Output of a DFT surrogate for real and hypothetical materials (not calculations):

formula & space group & system & theory & remark & result \\
\hline
Zr3O(01-18) surface & No. 167 & - & ML-r2SCAN meta-GGA & - & work function 3.36 eV \\
C10H7Br2NO2 & No. 2 & - & ML-HSE06 hybrid DFT & - & predicted band gap 3.51 eV \\
monoclinic ScAl3N4 (010) [wurtzite (11-20)] covered by cubic cesium hexachloroplumbate(IV) (111) & - & - & ML-r²SCAN+rVV10 with HSE06 band edges & - & valence offset (film less substrate) -1.30 eV \\
Sr2MgO5 & No. 136 & - & ML-r2SCAN meta-GGA & without LO-TO splitting & highest zone-center phonon frequency 949 cm-1 \\
MgTi4C3 & No. 166 & - & ML-r2SCAN meta-GGA & - & shear modulus 89 GPa \\
Cs4RbInPb8(10-1) surface & No. 1 & - & ML-r²SCAN+rVV10 & - & surface energy 0.25 J/m2 \\
Ba2CoIr3O12 & No. 12 & - & ML-r²SCAN+U & - & bulk modulus 129 GPa \\
orthorhombic silver selenate (011) with a trigonal aluminum arsenate (01-12) overlayer & - & - & ML-r²SCAN+rVV10 & this method failed a lab check & work of separation 1.15 J/m² \\
YAl2BiS5 & No. 167 & - & ML-r²SCAN and r²SCAN+rVV10 & - & static dielectric constant 12.7 \\
ordered ZnTe0.2S0.8 & No. 119 & tellurium vacancy & ML-DD-RSH-CAM & further charges may be stable & transition level above valence band (0/-1) 1.96 eV \\
BaSrZn4O6 & No. 146 & - & ML-r²SCAN+rVV10 & - & bulk modulus 110 GPa \\
aluminum (111)/scandium oxide (110) & - & - & ML-r²SCAN+rVV10 with HSE06 band edges & - & electron barrier 1.45 eV \\
Mn12Ga4Fe3Si12Ru & No. 1 & - & ML-r2SCAN meta-GGA & - & shear modulus 92 GPa \\
La5Zn2N2 & No. 12 & - & ML-r²SCAN+rVV10 & - & plasma frequency 2.09 eV \\
GeTaN3 & No. 11 & - & ML-r2SCAN meta-GGA & - & formation energy -0.62 eV/atom \\
Np3TiCoF & No. 164 & - & ML-r2SCAN meta-GGA & - & predicted band gap 0.00 eV \\